formula	space group	method	hole mass [m_0]
monoclinic Y₃Sc₃In₂Se₁₂	P2/m	ML-r²SCAN+rVV10	0.8